According to ML-r2SCAN, Ga1 O12 Rb2 Sn4 Y1 (P-1, triclinic) has a CBM effective mass of 0.4 m_0.
According to ML-HSE06, Cs1 P2 Ta1 (C2/c, monoclinic) has a predicted VBM–CBM gap of 1.1 eV.